# Estimates from a network trained on simulations for known or invented materials (not calculations)

We ran ML-r²SCAN+rVV10 on CrH2N4NbO4 in Cmce (remark: without LO-TO splitting) and found that its top optical phonon is 3611 cm-1.